Machine-learning estimates for materials that may not exist (not first-principles results):

Formula  Space group  System  Theory  Remark  Result
melt-quenched amorphous Se38S62  -  -  ML-r2SCAN+rVV10  a learned potential made the glass  formation energy 0.09 eV/atom
rhodium in ruthenium at 700 K  -  -  ML-DFT (r2SCAN)  -  free energy of segregation to grain boundaries -0.18 eV
LaIn(PO4)2  I-4m2  -  ML-DFT (r2SCAN)  -  shear modulus 48.8 GPa
In0.5Al0.5As0.625P0.375/In0.75Al0.25As0.75Sb0.25 on CdTe(110)  -  -  ML-HSE06+SOC  this method failed a lab check  hole barrier from the first layer into the second -0.22 eV
HfMo2O8  P2_13, cubic  Mo antisite on the Hf site  ML-r2SCAN with HSE06 band edges  further charges may be stable  transition level above valence band (+1/0) 3.02 eV
N/a-HfO2 gate stack  -  -  ML-DFT (r2SCAN)  a learned potential made the glass  unrelaxed work of separation 1.98 J/m²
orthorhombic MoO3(100)/orthorhombic AlInN2(100) [wurtzite (11-20)] heterojunction  -  -  ML-r2SCAN+rVV10 with HSE06 band edges  -  valence offset (film less substrate) -2.20 eV
Ag2IBr  I-42d  -  ML-r2SCAN+rVV10  -  hole mass 1.26 m_e